Surrogate-model predictions

## AuSn4(010) (Ccce)/YZn(100) (Pm-3m)
estimated r²SCAN+rVV10 results
work of separation per unit area: 2.4 J/m²